At the ML-hybrid DFT (HSE06) level, Sn on the Ag site (Sn_Ag) in SnAlAgSe4 (I-4, no. 82) (remark: further charges may be stable) shows an E(+1/0) - E_VBM of 1.78 eV. According to ML-hybrid DFT (HSE06), a P vacancy (V_P) in Sn2CaP2 (P4_2mc, no. 105) (remark: further charges may be stable) has an E(+1/0) - E_VBM of 0.42 eV. According to ML-r2SCAN with HSE06 band edges, Si on S's site in SiS2 (P21/c) (remark: further charges may be stable) has an E(+1/0) - E_VBM of 1.34 eV. According to ML-hybrid DFT (HSE06), a Si substitutional on Al (Si_Al) in chalcopyrite AlLiTe2 (remark: further charges may be stable) has an E(+1/0) - E_VBM of 1.96 eV.